Machine-learning estimates, not calculations

wurtzite GaN in P63mc, S on N's site next to Y on Ga's site / ML-predicted hybrid DFT (HSE06) / complex binding energy (energy cost of separating the pair) for S$_{\mathrm{N}}^{•}$ + Y$_{\mathrm{Ga}}^{×}$ → (S$_{\mathrm{N}}$-Y$_{\mathrm{Ga}}$)$^{•}$ -0.15 eV
zinc-blende InP in F-43m, Nb on In's site next to interstitial Li / ML-estimated hybrid DFT (HSE06) (remark: shallow levels aren't counted) / double donor level (+2/+1) below E$_{c}$ 0.75 eV
zircon-type ZrSiO$_{4}$, Re$_{\mathrm{i}}$ migration, 1+ charge state / ML-predicted DFT (r2SCAN) / migration barrier 1.33 eV
Si in Fd-3m, As migration by the interstitial mechanism, diamond-cubic, charge 0 / ML-estimated hybrid DFT (HSE06) / migration barrier 0.29 eV